# ML estimates for known or invented materials

* lithium titanyl phosphate [Pnma, orthorhombic], (010) face, from the bulk band edges: ML-r²SCAN ionization potential 7.17 eV
* Ag₃F₈ [P2₁/c, monoclinic], (010) face, from the bulk band edges: ML-r2SCAN+U ionization potential 9.27 eV
* HgO [Pnma], (011) surface, from the bulk band edges: ML-r2SCAN+rVV10 ionization potential 6.31 eV
* CaPbV₂O₈ [P2₁/c, monoclinic], (011) face, from the bulk band edges: ML-HSE06 ionization potential 8.67 eV